Approximate values from a learned model for materials that may not exist (not first-principles results):

[ML-r2SCAN] HfMoIr6 (P4/mmm): modulus of rigidity = 212 GPa